{"formula": "In₂Ga₄O₉(001)", "sg": "P1̄", "xc": "ML-r²SCAN+rVV10", "ionization potential [eV]": 6.9}
{"formula": "Tl₃YI₆", "sg": "C2", "xc": "ML-r²SCAN+rVV10", "hole mass [m_e]": 0.9}
{"formula": "GaAsSb (56.25% Sb)/AlSb heterostructure, coherently strained to (001)-oriented Al₀.₆₂₅Ga₀.₃₇₅Sb", "xc": "ML-HSE06 + spin-orbit coupling", "remark": "this method failed a lab check", "electron barrier from the first layer into the second [eV]": 0.9}
{"formula": "Fm3̄m KCl(100)/C2/c SrAl₄O₇(001)", "xc": "ML-r²SCAN+rVV10", "remark": "this method failed a lab check", "work of separation [J/m²]": 0.6}
{"formula": "AgLuTe₂", "sg": "R3̄m", "case": "Ag self-interstitial", "xc": "ML-r²SCAN+rVV10 with HSE06 band edges", "remark": "further charges may be stable", "transition level above valence band (+1/0) [eV]": 1.3}
{"formula": "CaYAs₂", "sg": "R3̄m", "xc": "ML-HSE", "estimated band gap [eV]": 0.0}
{"formula": "amorphous (TiO₂)₀.₇₈(Ta₂O₅)₀.₁₃₄(Sc₂O₃)₀.₀₈₅", "xc": "ML-r²SCAN+rVV10", "remark": "a learned potential made the glass", "formation energy [eV/atom]": -3.3}
{"formula": "BaTi₂O₄", "sg": "Cm", "xc": "ML-r²SCAN+U", "shear modulus [GPa]": 66}
{"formula": "amorphous Si₀.₅₃Ti₀.₄₇O₁.₅₈N₀.₂₈", "xc": "an ML model of a learned potential", "density [g/cm³]": 3.1}
{"formula": "MgZn2Si3P6", "sg": "P2/c", "xc": "ML-r²SCAN", "static dielectric constant": 12}
{"formula": "Ba0.5Pb0.5TiO3/BaTiO3 on SrTiO3(001)", "xc": "an ML model of a dielectric-dependent hybrid + spin-orbit coupling", "remark": "this method failed a lab check", "electron barrier from the first layer into the second [eV]": 0.0}
{"formula": "amorphous (SiO₂)₀.₄₉(HfO₂)₀.₃₇(BaO)₀.₁₄", "xc": "ML-r²SCAN+rVV10", "remark": "a learned potential made the glass", "density [g/cm³]": 5.2}
{"formula": "Mg₄AsPS₈F₂", "sg": "Pmn2₁", "xc": "ML-HSE", "electronic permittivity": 4.1}
{"formula": "La₂LuCu₃PbSe₃S₄", "sg": "P1̄", "xc": "ML-r²SCAN, quasi-harmonic to first order", "mean linear thermal expansion at 300 K by r2SCAN [10⁻⁶/K]": 14}
{"formula": "Fe₆Co₈HRh₃", "sg": "P4/mmm", "xc": "ML-r²SCAN", "estimated band gap [eV]": 0.0}
{"formula": "TlPbPSe₄", "sg": "C2/m", "xc": "ML-HSEsol", "electronic permittivity": 8}
{"formula": "TiNiAs₂(210)", "sg": "Pnma", "xc": "ML-r²SCAN", "surface energy [J/m2]": 1.0}
{"formula": "N-terminated Ta₂N(0001)/Cu₃Au(111) interface", "xc": "ML-r²SCAN+rVV10", "remark": "this method failed a lab check", "work of separation [J/m²]": 1.7}
{"formula": "monolayer BiOCl on AuIn2(111)", "xc": "ML-r²SCAN+rVV10", "unrelaxed work of separation [J/m²]": 0.3}
{"formula": "YSe on ZnO(000-1)", "xc": "ML-r²SCAN", "interface energy [J/m²]": -3.3}
{"formula": "SnTi₂O₆", "sg": "P4₂/mnm", "case": "neutral vacant O site, under oxygen-rich conditions", "xc": "ML-r²SCAN", "formation energy [eV]": 4.0}
{"formula": "KNbO3/AgTa0.25Nb0.75O3 on K0.5Na0.5NbO3(001)", "xc": "an ML model of a dielectric-dependent hybrid + spin-orbit coupling", "remark": "this method failed a lab check", "hole barrier from the first layer into the second [eV]": -0.7}
{"formula": "In0.375Ga0.625As0.0625Sb0.9375/Zn0.375Cd0.5625Mg0.0625Se on CdSe(001)", "xc": "ML-HSE06 + spin-orbit coupling", "remark": "this method failed a lab check", "hole barrier from the first layer into the second [eV]": 1.5}
{"formula": "Sc₃WRu₄", "sg": "R3̄m", "xc": "ML-r²SCAN", "estimated band gap [eV]": 0.0}
{"formula": "NbMoCrAl2C2", "sg": "P3m1", "case": "(0001) surface", "xc": "ML-r²SCAN", "adsorption energy of H by r2SCAN [eV]": -0.7}
{"formula": "amorphous (TeO₂)₀.₆₆₇(B₂O₃)₀.₃₃₃", "xc": "ML-r²SCAN", "remark": "a learned potential made the glass", "static dielectric constant": 13}
{"formula": "SrZrO₃/La₀.₅Bi₀.₅LuO₃ heterostructure, coherently strained to (001)-oriented BaTiO₃", "xc": "an ML model of a dielectric-dependent hybrid + spin-orbit coupling", "remark": "this method failed a lab check", "hole barrier from the first layer into the second [eV]": -1.5}
{"formula": "RbMg₂P₃O₁₀", "sg": "C2/c", "xc": "ML-r²SCAN", "remark": "without LO-TO splitting", "highest zone-center phonon [cm-1]": 1244}
{"formula": "SrCaPd2Zn", "sg": "Imm2", "xc": "ML-r²SCAN", "resistivity at 300 K [μΩ cm]": 12}
{"formula": "GaSiAsS", "sg": "P3m1", "xc": "ML-HSE", "estimated band gap [eV]": 1.6}
{"formula": "Rb2SrF4", "sg": "Pnma", "xc": "ML-r²SCAN", "static dielectric constant": 8}
{"formula": "Ca₃Ti₈V₆W₂N₂₁(010)", "sg": "Cm", "xc": "ML-r²SCAN", "work function [eV]": 3.1}